Surrogate-model predictions (not first-principles results).

VCrSc₂O₆ [R3] was studied in ML-GW (G0W0@r²SCAN), where its predicted band gap Eg equals 2.02 eV.

Within ML-HSE, CsCl-type LiBr is found to have a predicted band gap Eg of 5.59 eV.

Within an ML model of an optimally tuned hybrid with spin-orbit coupling, SnSc₂CuO₆ [R3] is found to have a predicted band gap Eg of 3.59 eV.

Within ML-HSE, CdMgSi₂P₄ [I-4] is found to have a predicted band gap Eg of 2.10 eV.

V₂SrBa₂O₈ [R-3m] was studied in ML-HSE, where its predicted band gap Eg equals 5.40 eV.

Within ML-G0W0 with spin-orbit coupling, Bi₂Te₆As₄Se₃ [P2/m] is found to have a predicted band gap Eg of 0.42 eV.

ZrP6Pb3N8O8 [C2/m] was studied in ML-HSE, where its predicted band gap Eg equals 3.83 eV.

Hf4Si3GeS16 [P-4m2] was studied in ML-HSE, where its predicted band gap Eg equals 1.75 eV.

Within ML-HSE, C15H10ClNO4Te [P-1] is found to have a predicted band gap Eg of 3.18 eV.

Al₂LaI₃N₂ [Pnma] was studied in ML-HSE, where its predicted band gap Eg equals 3.21 eV.

Ba2PdB10 [Pbam] was studied in ML-GW (G0W0@HSE06), where its predicted band gap Eg equals 0.55 eV.

Within ML-evGW0, LaWSbO6 [Pca21] is found to have a predicted band gap Eg of 4.99 eV.

Within ML-HSE06+D3, Bi₄Rh₂MgY₃ [R3m] is found to have a predicted band gap Eg of 0.00 eV.

AuNiF [Pmn2₁] was studied in ML-HSE, where its predicted band gap Eg equals 0.00 eV.

ZnMg₃Sr₂P₄ [Cm] was studied in ML-HSE, where its predicted band gap Eg equals 1.76 eV.

Within ML-HSE, Pd₃InGe₄ [Pm] is found to have a predicted band gap Eg of 0.00 eV.

Ba₆Sb₃IBr₂ [I-42m] was studied in ML-HSE, where its predicted band gap Eg equals 1.50 eV.

ZnI₂Br₄ [Imma] was studied in ML-HSEsol, where its predicted band gap Eg equals 2.02 eV.

Within an ML model of an optimally tuned hybrid with spin-orbit coupling, Sr3Li2MgCl10 [P1] is found to have a predicted band gap Eg of 8.48 eV.

Within ML-HSE, NiV₂F₆ [P-1] is found to have a predicted band gap Eg of 2.83 eV.

Within ML-HSE, Pr7C3I10 [P-1] (remark: 4f levels left out) is found to have a predicted band gap Eg of 0.11 eV.

Within ML-HSE, NpNb₂Br₆ [Fm-3m] is found to have a predicted band gap Eg of 1.23 eV.

BiLuS₃ [Pnma] was studied in ML-HSE, where its predicted band gap Eg equals 2.44 eV.

Si₂Ni₃Te₇ [R-3m] was studied in ML-HSE, where its predicted band gap Eg equals 0.00 eV.